Surrogate-model predictions

C2/m Ni3Sn4(100) on Pmc21 AlInN2(110) [wurtzite (10-10)] by estimated r2SCAN+rVV10 (remark: this method failed a lab check: work of separation) => work of separation 2 J/m^2
orthorhombic SrGd₂O₄(100)/trigonal CaZn₂P₂(0001) by estimated r2SCAN+rVV10 => work of separation 0.7 J/m^2
orthorhombic NiSi(001)/rhombohedral BaNiF₆(112̄0) by estimated r2SCAN+rVV10 (remark: this method failed a lab check: work of separation) => work of separation 2.4 J/m^2
tetragonal FePt(101)/orthorhombic FeP₂(010) by estimated r2SCAN+rVV10 (remark: this method failed a lab check: work of separation) => work of separation 3.1 J/m^2
Pnnm CrB4(101) on Fm-3m Au(111) by estimated r2SCAN+rVV10 => work of separation 2.5 J/m^2
Al(111)/ZrSi₂(001) interface by estimated r2SCAN+rVV10 (remark: this method has passed no lab check, and failed one on pairs that react) => work of separation 2.1 J/m^2
B2 HoRh(111)/rock-salt ErAs(100) by estimated r2SCAN+rVV10 => work of separation 2.1 J/m^2
P42/mnm Bi2MgO6(100) on P42/mcm AgTaF6(001) by estimated r2SCAN+rVV10 => work of separation 0.7 J/m^2
P-4m2 CdZnTe2(112) [zincblende (110)] on Fm-3m Cs2GeF6(110) by estimated r2SCAN+rVV10 => work of separation 0.3 J/m^2
orthorhombic ZrSi(010)/hexagonal Nb₃Te₄(101̄0) by estimated r2SCAN+rVV10 => work of separation 1.5 J/m^2
Fm-3m BaO(100) on P-4m2 AlGaAs2(100) [zincblende (110)] by estimated r2SCAN+rVV10 => work of separation 1 J/m^2
cubic LaRh₂(111)/cubic Cu₃Au(111) by estimated r2SCAN+rVV10 => work of separation 2.8 J/m^2
rhombohedral KBrO₃(112̄0)/orthorhombic SrCaSi(001) by estimated r2SCAN+rVV10 => work of separation 1.3 J/m^2
tetragonal TaO₂(100)/tetragonal MoSi₂(101) by estimated r2SCAN+rVV10 => work of separation 1.6 J/m^2
hexagonal Tc(101̄1)/cubic Mo₃Si(100) by estimated r2SCAN+rVV10 => work of separation 5.2 J/m^2
tetragonal Fe₂B(001)/C15 LuIr₂(110) by estimated r2SCAN+rVV10 => work of separation 4.8 J/m^2